Machine-learned estimates follow: all values approximate what the named method would give, and none is a calculation or measurement. Some random noise has been added.

Evaluating the work of separation (relaxed separated slabs minus the joined interface, per unit area, with the impurity on its preferred side) for Ga(010) on ThO2(110) with Mn at a coverage of 1/2 ML trapped beneath the film (remark: this method failed a lab check: a work of adhesion's change between two substrates) with estimated r2SCAN+rVV10 gives 0.9 J/m^2.
Density functional theory with estimated HSE06 puts the sequential binding energy (energy with which the preformed neutral cluster holds one further neutral interstitial) for the Na interstitial added to the vacancy-centred Ga4V cluster in diamond cubic Si (Fd-3m) at about 2.3 eV.
In estimated HSE06, the binding energy (positive if they attract) (between neutral defects) associated with interstitial N next to interstitial W in diamond-cubic Ge (Fd-3m) is 2.2 eV.
Within estimated r2SCAN, the segregation energy per dopant atom for As on the Si sublattice at the junction of Al (fcc) and Si(111) (remark: an idealized interface) comes to -0.3 eV.
Estimated r2SCAN predicts the energy of segregation (dopant at the optimal interface site minus dopant in the semiconductor) for the F_i defect at the SiGe(001) face beneath a layer of amorphous Hf0.9Si0.1O1.45N0.36 (remark: an idealized interface; a learned potential made the glass) to be -2.24 eV.
The value we adopt for the estimated HSE06 binding energy (positive if they attract) (between neutral defects) of the Au_Zn-Sb_Zn associate in wurtzite ZnO is 2.8 eV.
[estimated HSE06] The trapping energy (energy released when the neutral cluster binds one more neutral interstitial) for the Zr interstitial trapped by the vacancy-centred Be3V cluster in Ge is 2.5 eV.
The entry for the Ag–Si complex (Ag_i–Si_O) in monoclinic hafnium oxide records the estimated HSE06 binding energy (neutral defects, > 0 is attractive) as 3.0 eV.
For β-gallia-type Ga2O3(100) coated with Sn(100), with N at a coverage of 0.83 ML at the boundary (remark: not checked against measurements), the estimated r2SCAN separation energy per unit area (after relaxation, impurity kept on the side that minimizes the energy) is about 0.4 J/m^2.
